Estimated by a model fitted to DFT

- Li2S(111) (Fm-3m) covered by CaAg(010) (Cmcm): surrogate r2SCAN+rVV10 (remark: this method failed a lab check: work of separation) work of separation 0.54 J/m²
- VTc(111) (Pm-3m) covered by Zr2Se(010) (Pnnm): surrogate r2SCAN+rVV10 work of separation 3.74 J/m²
- Ce(111) on top of Si-terminated CoSi(111) (FeSi type): surrogate r2SCAN+rVV10 (remark: this method has passed no lab check, and failed one on pairs that react) work of separation 3.61 J/m²
- CdF2(110) (Fm-3m) covered by HfGe2(010) (Cmcm): surrogate r2SCAN+rVV10 (remark: this method failed a lab check: work of separation) work of separation 1.74 J/m²
- PrMg2(100) (Fd-3m) covered by FePd(001) (P4/mmm): surrogate r2SCAN+rVV10 work of separation 3.17 J/m²
- I4/mcm Ta2B(101) on Cmcm Zr3AlN(001): surrogate r2SCAN+rVV10 work of separation 3.69 J/m²
- CuPN2(100) (I-42d) covered by MgAu(111) (Pm-3m): surrogate r2SCAN+rVV10 (remark: this method failed a lab check: work of separation) work of separation 3.25 J/m²
- ScNiSb(110) (F-43m) covered by WC(10-10) (P-6m2): surrogate r2SCAN+rVV10 (remark: this method failed a lab check: work of separation) work of separation 3.09 J/m²
- Pnma ZrPtGe(100) on Pm-3m TiRu(100): surrogate r2SCAN+rVV10 work of separation 4.54 J/m²
- Sn(100) (I41/amd) covered by Ta(110) (Im-3m): surrogate r2SCAN+rVV10 work of separation 3.04 J/m²
- BiGaO3(100) (Pcca) covered by In(001) (I4/mmm): surrogate r2SCAN+rVV10 (remark: this method failed a lab check: work of separation) work of separation 0.74 J/m²
- Al3Sc(111) on top of SnO2(101) (rutile type): surrogate r2SCAN+rVV10 (remark: this method failed a lab check: a work of adhesion's change between two substrates) work of separation 3.71 J/m²
- BaZnOS(001) (Cmcm) covered by Sn(100) (I41/amd): surrogate r2SCAN+rVV10 (remark: this method failed a lab check: work of separation) work of separation 0.54 J/m²
- I4/mcm CoSn2(110) on Pm-3m LiTl(110): surrogate r2SCAN+rVV10 work of separation 1.28 J/m²
- Rh(001) on top of NiSi(011) (MnP type): surrogate r2SCAN+rVV10 (remark: this method has passed no lab check, and failed one on pairs that react) work of separation 4.71 J/m²
- RuAs2(001) (Pnnm) covered by Ga(111) (Cmce): surrogate r2SCAN+rVV10 (remark: this method failed a lab check: work of separation) work of separation 2.11 J/m²
- AlF3(01-12) (R-3c) covered by K2PtCl6(100) (Fm-3m): surrogate r2SCAN+rVV10 work of separation 0.19 J/m²
- NbGe2(10-11) (P6222) covered by TaSi2(10-11) (P6422): surrogate r2SCAN+rVV10 work of separation 3.7 J/m²
- Ti8C5(01-12) (R-3m) covered by W(100) (Im-3m): surrogate r2SCAN+rVV10 work of separation 6.25 J/m²
- P63/mmc Ta3AlC2(0001) on Pm-3m KMgF3(100): surrogate r2SCAN+rVV10 (remark: this method failed a lab check: work of separation) work of separation 0.84 J/m²
- Fm-3m Ir(110) on Pnnm FeP2(010): surrogate r2SCAN+rVV10 (remark: this method failed a lab check: work of separation) work of separation 4.17 J/m²
- Pm-3m YZn(110) on P6/mmm ThIr5(11-21): surrogate r2SCAN+rVV10 work of separation 4.04 J/m²
- MoS2(0001) (P63/mmc) covered by CuInS2(101) (I-42d): surrogate r2SCAN+rVV10 work of separation 0.26 J/m²
- Cu(001) on top of Ga2O3(0001) (corundum structure): surrogate r2SCAN+rVV10 (remark: this method failed a lab check: a work of adhesion's change between two substrates) work of separation 1.43 J/m²
- LaNbO4(22-1) (C2/c) covered by Sr2NI(0001) (R-3m): surrogate r2SCAN+rVV10 work of separation 0.31 J/m²
- Ba3P2O8(0001) (R-3m) covered by Mg2PN3(100) (Cmc21): surrogate r2SCAN+rVV10 work of separation 0.75 J/m²
- MoO2(001) (P42/mnm) covered by YB2(10-11) (P6/mmm): surrogate r2SCAN+rVV10 work of separation 3.41 J/m²
- LuPd(110) (Pm-3m) covered by LaCu2(0001) (P6/mmm): surrogate r2SCAN+rVV10 work of separation 2.65 J/m²
- MgRh2O4(100) (Fd-3m) covered by ZrCoBi(100) (F-43m): surrogate r2SCAN+rVV10 work of separation 3.86 J/m²
- Nb5Ge3(211) (I4/mcm) covered by V3Si(110) (Pm-3n): surrogate r2SCAN+rVV10 work of separation 4.38 J/m²
- ZnS(111)B (F-43m) covered by LaCu2(0001) (P6/mmm): surrogate r2SCAN+rVV10 (remark: this method failed a lab check: work of separation) work of separation 1.84 J/m²
- P63/mmc Tc(10-11) on I4/mmm Gd2BiO2(103): surrogate r2SCAN+rVV10 work of separation 2.75 J/m²